At the ML-r²SCAN level, the (011) surface of Sr3Al2GaSn (Immm) shows a surface energy of 0.73 J/m2. At the ML-r²SCAN level, the (001) surface of Ag2B2ZnSe3 (P21) shows a surface energy of 0.28 J/m2. According to ML-r²SCAN, the V(S) (q = 0) defect in Ag2ScInS4 (I-4) (S-rich chemical potentials) has a defect formation energy of 2.50 eV. According to ML-RPBE, the (112) surface of Ta14NbNi4Ir2Ru3 (I4/mmm) has an adsorption energy of N by RPBE of -2.20 eV. According to ML-HSE, LiLaSiO4 (P21/c) has a static permittivity of 12.2. According to ML-r²SCAN, SrRhZn4 (P4bm) has a bulk modulus of 68 GPa. According to ML-r²SCAN, VPd2Au6 (C2/m) has a shear modulus of 39.2 GPa. At the ML-r²SCAN level, Pt3In2Si (Cmcm) shows a predicted band gap of 0.00 eV.